Predictions of a model fitted to DFT for known or invented materials:

ML-r²SCAN+rVV10 run on TlSb2O4Cl (C2/m), (110) facet, from the bulk band edges finished: VBM depth below vacuum = 5.79 eV
ML-HSE06 run on W6PoSe5S6 (C2/m), (113) facet, from the bulk band edges finished: VBM depth below vacuum = 5.16 eV
ML-HSE06 run on GdCoO3 (P2_1), (102) facet, from the bulk band edges finished: VBM depth below vacuum = 6.84 eV
ML-r²SCAN+U run on Ca2NiWO6 (I4/m), (001) surface, from the bulk band edges finished: VBM depth below vacuum = 4.68 eV
ML-r2SCAN run on CsBaBS3O12 (P2_1/c), (100) facet, from the bulk band edges finished: VBM depth below vacuum = 7.98 eV
ML-HSE06 run on BaSiAs2 (I-42d), (101) facet, from the bulk band edges finished: VBM depth below vacuum = 3.03 eV
ML-HSE06 run on YTaSb2O7 (P-1), (110) surface, from the bulk band edges finished: VBM depth below vacuum = 6.28 eV
ML-r²SCAN+U run on ZnCa2F6 (P4_2/mnm), (100) facet, from the bulk band edges finished: VBM depth below vacuum = 9.15 eV
ML-HSE06 run on RaSnF6 (R-3), (11-20) facet, from the bulk band edges finished: VBM depth below vacuum = 11.07 eV
ML-HSE06 run on KYGeSe3 (P2_1/m), (001) facet, from the bulk band edges finished: VBM depth below vacuum = 4.57 eV
ML-r2SCAN run on C2H6AuO2PS2 (P-1), (001) facet, from the bulk band edges finished: VBM depth below vacuum = 5.69 eV
ML-HSE06 run on SrTiO3 (R-3), (0001) facet, from the bulk band edges finished: VBM depth below vacuum = 4.18 eV
ML-HSE06 run on InAl2As3 (Cc), (010) facet, from the bulk band edges finished: VBM depth below vacuum = 5.62 eV
ML-r2SCAN run on Hf24ZrGe7O64 (P-42m), (001) facet, from the bulk band edges finished: VBM depth below vacuum = 7.97 eV
ML-r2SCAN run on C4H4Li2O6 (C2), (100) facet, from the bulk band edges finished: VBM depth below vacuum = 6.56 eV
ML-r2SCAN run on Y4Ga2O9 (P2_1/c), (20-1) facet, from the bulk band edges finished: VBM depth below vacuum = 6.36 eV
ML-HSE06 run on AgZn2GaS4 (Pmn2_1), (010) facet, from the bulk band edges finished: VBM depth below vacuum = 6.64 eV
ML-HSE06 run on Bi12GeS20 (I23), (110) facet, from the bulk band edges finished: VBM depth below vacuum = 6.10 eV
ML-r2SCAN run on Cd3(BSe3)2 (Pnnm), (001) facet, from the bulk band edges finished: VBM depth below vacuum = 5.68 eV
ML-HSE06 run on MgAlH5 (Pnma), (001) surface, from the bulk band edges finished: VBM depth below vacuum = 6.78 eV
ML-r²SCAN+rVV10 run on As2TeS2 (C2/m), (100) facet, from the bulk band edges finished: VBM depth below vacuum = 5.21 eV
ML-HSE06 run on Sr3Se2O (Immm), (103) facet, from the bulk band edges finished: VBM depth below vacuum = 4.63 eV
ML-HSE06 run on SrAc2S4 (I-42d), (116) facet, from the bulk band edges finished: VBM depth below vacuum = 5.44 eV
ML-HSE06 run on BaFe2(V2O7)2 (P-1), (10-1) facet, from the bulk band edges finished: VBM depth below vacuum = 8.71 eV
ML-r2SCAN run on AlPO4 (C2), (110) facet, from the bulk band edges finished: VBM depth below vacuum = 9.33 eV
ML-r2SCAN run on C26H24N2O6 (P-1), (012) surface, from the bulk band edges finished: VBM depth below vacuum = 5.65 eV
ML-HSE06 run on Rb2NaAlP2 (Ibam), (010) surface, from the bulk band edges finished: VBM depth below vacuum = 1.90 eV
ML-HSE06 run on Na2HfI6 (Fm-3m), (110) surface, from the bulk band edges finished: VBM depth below vacuum = 6.68 eV
ML-HSE06 run on GdTiTaO6 (Pnc2), (111) facet, from the bulk band edges finished: VBM depth below vacuum = 8.07 eV
ML-r2SCAN run on Tl2Ce4O11 (P2_1/c), (110) facet, from the bulk band edges finished: VBM depth below vacuum = 6.26 eV
ML-HSE06 run on La2O3 (R-3), (01-12) facet, from the bulk band edges finished: VBM depth below vacuum = 5.08 eV
ML-r2SCAN run on Ba2ZrSnO6 (Fm-3m), (001) facet, from the bulk band edges finished: VBM depth below vacuum = 5.08 eV